Machine-learning estimates for materials that may not exist (not calculations):

ML-r2SCAN predicts that amorphous Al52Ca27La21 oxide (remark: a learned potential made the glass) has a formation energy of -3.29 eV/atom. ML-r2SCAN gives amorphous (TiO₂)₀.₅₃(SiO₂)₀.₄₇ (remark: a learned potential made the glass) a formation energy of -2.94 eV/atom. ML-r2SCAN gives amorphous Ge₀.₆Al₀.₃₆Y₀.₀₄O₁.₀₃₅N₀.₅₁ (remark: a learned potential made the glass) a formation energy of -1.94 eV/atom. ML-r2SCAN gives amorphous (Al₂O₃)₀.₃₁₄(MgO)₀.₄₂₉(La₂O₃)₀.₁₁₄(SiO₂)₀.₁₄₃ (remark: a learned potential made the glass) a formation energy of -3.15 eV/atom. ML-r2SCAN+D3 predicts that amorphous Ge₈₈Si₁₂ (at.%) (remark: a learned potential made the glass) has a formation energy of -0.20 eV/atom. ML-r2SCAN+D3 gives amorphous As₄₆Sb₁₆S₃₈ (at.%) (remark: a learned potential made the glass) a formation energy of -0.01 eV/atom. ML-r2SCAN+D3 predicts that amorphous Ge₁₈Si₅Te₅₈Se₁₉ (at.%) (remark: a learned potential made the glass) has a formation energy of -0.01 eV/atom. ML-r2SCAN+D3 gives amorphous Si14Se86 (remark: a learned potential made the glass) a formation energy of -0.11 eV/atom. ML-r2SCAN+D3 gives amorphous Ge₁₉Si₂₀As₅Te₅₆ (at.%) (remark: a learned potential made the glass) a formation energy of 0.06 eV/atom. ML-r2SCAN predicts that amorphous Sb57Al23Y20 oxynitride with 37% N (remark: a learned potential made the glass) has a formation energy of -1.74 eV/atom. ML-r2SCAN predicts that amorphous Si₀.₆₈Al₀.₃₂O₁.₃₃₈N₀.₃₃₅ (remark: a learned potential made the glass) has a formation energy of -2.53 eV/atom. ML-r2SCAN gives amorphous (SiO₂)₀.₆₅₈(La₂O₃)₀.₁₈₁(Ga₂O₃)₀.₁₆₁ (remark: a learned potential made the glass) a formation energy of -3.03 eV/atom.